Surrogate-model predictions

Q: What does estimated HSE06 give for the In–Cl complex (In$_\text{C}$–Cl$_\text{Si}$) in 4H-carborundum (remark: shallow levels aren't counted)?
A: The acceptor level (0/-) above E$_{v}$ is 2.56 eV.